Surrogate-model predictions

With ML-predicted r²SCAN+rVV10, we obtain for tetragonal YB$_4$(100)/tetragonal Sn(110) an interface separation energy of 2.14 J/m^2.

Calculations on cubic Ca(111)/cubic RbF(100) with ML-predicted r²SCAN+rVV10 (remark: this method failed a lab check: work of separation) yield an interface separation energy of 0.3 J/m^2.

Calculations on cubic K$_3$AuO(100)/cubic Bi$_{12}$GeO$_{20}$(100) with ML-predicted r²SCAN+rVV10 yield an interface separation energy of 0.95 J/m^2.

With ML-predicted r²SCAN+rVV10, we obtain for tetragonal TaO$_2$(101)/monoclinic LuNbO$_4$(110) (remark: this method failed a lab check: work of separation) an interface separation energy of 1.65 J/m^2.

Calculations on hexagonal Os(10$\bar{1}$1)/tetragonal ZrO$_2$(001) with ML-predicted r²SCAN+rVV10 (remark: this method failed a lab check: work of separation) yield an interface separation energy of 1.92 J/m^2.

Calculations on Pm-3m CoAl(100) on Pna21 CdP2(010) with ML-predicted r²SCAN+rVV10 (remark: this method failed a lab check: work of separation) yield an interface separation energy of 3.37 J/m^2.

With ML-predicted r²SCAN+rVV10, we obtain for Be(0001) on VB(101) (CrB structure) (remark: this method has passed no lab check, and failed one on pairs that react) a work of interfacial separation per unit area of 3.64 J/m^2.

With ML-predicted r²SCAN+rVV10, we obtain for a K(110) coating on MoN(10$\bar{1}$1) (remark: this method has passed no lab check, and failed one on pairs that react) a work of interfacial separation per unit area of 1.09 J/m^2.

With ML-predicted r²SCAN+rVV10, we obtain for I41/amd MoB(001) on Fm-3m SrTe(100) (remark: this method failed a lab check: work of separation) an interface separation energy of 0.88 J/m^2.

With ML-predicted r²SCAN+rVV10, we obtain for Pm-3n Mo3Ge(111) on P63/mmc MoSe2(0001) (remark: this method failed a lab check: work of separation) an interface separation energy of 1.31 J/m^2.

Calculations on hexagonal TiB$_2$(10$\bar{1}$1)/rhombohedral PdCoO$_2$(0001) with ML-predicted r²SCAN+rVV10 yield an interface separation energy of 4.84 J/m^2.

Calculations on Cmcm ZrSi2(021) on Fm-3m CoSi2(110) with ML-predicted r²SCAN+rVV10 yield an interface separation energy of 2.93 J/m^2.